At the ML-r2SCAN level, Zr$_{5}$TiIn$_{4}$ (P4/mmm, #123) shows a color coordinate L* of 75.1.

According to ML-r2SCAN+rVV10 shifted to the HSE06 gap, Na$_{3}$Sr$_{2}$PaS$_{6}$ (C2/m, #12) has an Abbe no. of 15.1.

At the ML-r2SCAN level, a (001) slab of Ag$_{2}$PdGeS$_{4}$ (I$\bar{4}$, #82) shows an E − E$_{VBM}$ of occupied surface states of 0.163 eV.

According to ML-r2SCAN+SOC, Fr2AgTlCl6 (Pna21) has a conduction-band spin-splitting coefficient α of 0.0771 eV Å.

According to ML-r2SCAN, Dy$_{2}$Os$_{2}$O$_{7}$ (Fd$\bar{3}$m, #227) has a constant-volume specific heat capacity at 298 K of 0.260 J g⁻¹ K⁻¹.

At the ML-r2SCAN level, Ac$_{3}$YGa$_{2}$B$_{2}$Se$_{12}$ (Cc, #9) shows an ionic contribution to the dielectric constant of 8.6.

According to ML-HSE06, C$_{12}$H$_{16}$FeV$_{2}$O$_{8}$ (P$\bar{1}$, #2) has an estimated lowest direct bandgap of 3.02 eV.

At the ML-r2SCAN level, Sc$_{6}$Sn$_{2}$Ir (P$\bar{6}$2m, #189) shows a spin polarization at the Fermi level of 55 %.

At the ML-r2SCAN+rVV10 level, a-La$_{39}$As$_{31}$Se$_{30}$ (remark: a learned potential made the glass) shows an average bond length of 2.761 Å.

At the ML-r2SCAN level, Ba$_{3}$Sc$_{4}$Cu$_{2}$P$_{6}$Pd$_{10}$ (R$\bar{3}$m, #166) shows an optical dielectric constant (imaginary part, 633 nm) of 14.9.

At the ML-r2SCAN+rVV10 level, RbLiZnPo$_{2}$ (P1, #1) shows an n-type DOS effective mass of 0.138 mₑ.

At the ML-r2SCAN+rVV10 shifted to the HSE06 gap level, C$_{15}$Na$_{21}$NO$_{3}$ (Pm, #6) shows a birefringence (λ = 589 nm) of 0.35.

At the ML-r2SCAN+rVV10 shifted to the HSE06 gap level, In$_{2}$Sn$_{2}$Se$_{5}$ (C2/m, #12) shows an ideal solar cell efficiency for a 0.5 μm thick absorber with direct absorption only of 8.7 %.

According to ML-HSE06, BaTeO$_{2}$(SO$_{4}$) (P2$_{1}$, #4) has a below-gap reflectance of 0.073.

According to ML-r2SCAN, Ca$_{3}$Ti$_{6}$ZnO$_{16}$ (P6$_{3}$/m, #176) has a density ρ of 3.91 g/cm^3.

At the ML-r2SCAN+SOC level, K$_{2}$HfI$_{2}$Br$_{4}$ (C2/m, #12) shows a spin splitting ΔE$_{VB}$ of 0.00 meV.

According to ML-r2SCAN+U shifted to the HSE06 gap, BiCo$_{2}$InO$_{6}$ (R3, #146) has an index of refraction n for 589 nm light of 2.69.

At the ML-r2SCAN level, GdRh$_{2}$Si$_{2}$ (I4/mmm, #139) shows an optical absorption per unit volume of a small spherical particle in water between 400 and 700 nm of 19.8 μm²/μm³.

According to ML-r2SCAN+rVV10 shifted to the HSE06 gap, Tl$_{2}$Li$_{2}$NpSe$_{4}$ (C2/m, #12) has a birefringence (λ = 589 nm) of 0.206.

At the ML-r2SCAN+rVV10 level, amorphous 24.8La$_{2}$O$_{3}$·25.6Al$_{2}$O$_{3}$·40.6HfO$_{2}$·9SiO$_{2}$ (remark: a learned potential made the glass) shows an average bond length of 2.168 Å.

At the ML-r2SCAN+rVV10 level, Y$_{6}$C$_{2}$Au$_{3}$ (I4/mmm, #139) shows an interband contribution to ε$_{2}$ at 1.25 eV of 15.0.

According to ML-r2SCAN, Ca$_{3}$Ru (Pnma, #62) has a universal anisotropy index (5G_V/G$_{R}$ + K$_{V}$/K$_{R}$ − 6) of 0.53.

According to ML-r2SCAN, Ag5Au6Ga (Immm) has a mean ε2 over 800–2500 nm (interband only, no Drude term) of 28.8.

At the ML-r2SCAN level, Sc2Pd6Si (R-3m) (remark: probably metallic, and in good metals electrons carry most of the heat) shows a theoretical minimum κ$_{L}$ of 0.792 W/m-K.